Estimated by a model fitted to DFT

Calculations on a defect pair of Cl in an interstitial position and an In-on-Ga substitution (Clᵢ–In_Ga) in monoclinic Ga₂O₃ with ML-predicted DFT-HSE06 yield a complex binding energy (> 0 is attractive) for (In_Ga-Clᵢ)⁻ from In_Ga⁰ + Clᵢ⁻ of 0.3 eV.
Calculations on a defect pair of Li in an interstitial position and an In-on-Zn substitution (Liᵢ–In_Zn) in ZnO (zinc oxide) with estimated DFT-HSE06 yield a complex binding energy (> 0 is attractive) for p-type limit, EF = Ev of -0.49 eV.
Calculations on a defect pair of an O interstitial and a C-on-O substitution (Oᵢ–C_O) in alpha-Al₂O₃ (space group No. 167) with ML-predicted DFT-HSE06 yield a complex binding energy (> 0 is attractive) for (C_O-Oᵢ)²⁺ from C_O²⁺ + Oᵢ⁰ of 3.93 eV.
Calculations on Li on Mg's site next to interstitial K in MgO (space group Fm-3m) with estimated DFT-HSE06 yield a complex binding energy (> 0 is attractive) for (Li_Mg-Kᵢ)⁺ from Li_Mg⁰ + Kᵢ⁺ of 0.58 eV.